tetragonal Y3Zn12Cu5Sb3 (P4mm, #99); ML-r2SCAN; ħω_p 3.7 eV
Se4Sb3Bi (R-3m); ML-r2SCAN; ħω_p 1.0 eV
orthorhombic MgPd2Ga (Cmcm, #63); ML-r2SCAN; ħω_p 6.6 eV
trigonal La4Y2Ga12Cu5Ni10 (P-3m1, #164); ML-r2SCAN; ħω_p 3.6 eV
La3Zr3Al6MoRu4 (P1); ML-r2SCAN; ħω_p 2.0 eV
Ba2MgSn (Fm-3m); ML-r2SCAN; ħω_p 1.8 eV
orthorhombic Ba6Al3In5Rh6 (Cmmm, #65); ML-r2SCAN; ħω_p 2.3 eV
CsCeThTe6 (P-421m); ML-r2SCAN+rVV10; ħω_p 2.3 eV
Ba3ScSn2O9 (P-3m1); ML-r2SCAN; ħω_p 1.3 eV
TiGe (I4/mmm); ML-r2SCAN, from the Fermi surface; mean intraband plasma frequency 2.9 eV
orthorhombic Ca3Pd12Ge (Pnma, #62); ML-r2SCAN; ħω_p 2.9 eV
orthorhombic Ca3Ni2P3 (Cmcm, #63); ML-r2SCAN; ħω_p 2.4 eV
trigonal MnAlCu5PtAu4 (P3m1, #156); ML-r2SCAN; ħω_p 5.7 eV
La9Zr4Zn8Ga4Bi2 (C2/m); ML-r2SCAN; ħω_p 1.6 eV
orthorhombic Ca2Ni4GaGe3 (Imm2, #44); ML-r2SCAN; ħω_p 4.3 eV
orthorhombic VNi2B2 (Cmc21, #36); ML-r2SCAN; ħω_p 2.9 eV